ML estimates for materials that may not exist (not simulated directly).

TaMoCN (space group P3m1), (10-10) surface
functional: ML-r2SCAN
surface formation energy: 3.26 J/m²

tetragonal Rb4Tl2O (space group No. 139), (1 0 1) slab
functional: ML-r2SCAN
surface formation energy: 0.17 J/m²

trigonal CsV2AsO8 (space group No. 147), (0001) slab
functional: ML-r2SCAN
surface formation energy: 0.21 J/m²

orthorhombic PdIrIn2 (space group No. 63), (1 3 0) slab
functional: ML-r2SCAN
surface formation energy: 1.16 J/m²